Estimated by a model fitted to DFT

[estimated r²SCAN+rVV10] tetragonal Ti3Ge(110) grown on orthorhombic Ag3Sn(100): work of separation = 2.23 J/m²
[estimated r²SCAN+rVV10] body-centered cubic Mo(100) grown on cubic RbF(100) (remark: this method failed a lab check: work of separation): work of separation = 0.54 J/m²
[estimated r²SCAN+rVV10] hexagonal Tm(0001) grown on rhombohedral Sb2TeSe2(0001) (remark: this method failed a lab check: work of separation): work of separation = 2.05 J/m²
[estimated r²SCAN+rVV10] Pm-3m LiTl(111) on I4/mcm CuAl2(110): work of separation = 1.75 J/m²
[estimated r²SCAN+rVV10] hexagonal ZrNi3(0001) grown on CaCu5-type ThIr5(0001): work of separation = 5.39 J/m²
[estimated r²SCAN+rVV10] orthorhombic Cu3Sn(100) grown on orthorhombic GeS(100) (remark: this method failed a lab check: work of separation): work of separation = 0.66 J/m²
[estimated r²SCAN+rVV10] cubic ZrIr3(111) grown on cubic MgAu(111): work of separation = 2.77 J/m²
[estimated r²SCAN+rVV10] cubic Ca(111) grown on tetragonal LuPO4(100) (remark: this method failed a lab check: work of separation): work of separation = 1.12 J/m²
[estimated r²SCAN+rVV10] In(101) in contact with VN(110) (remark: this method has passed no lab check, and failed one on pairs that react): work of separation = 1.87 J/m²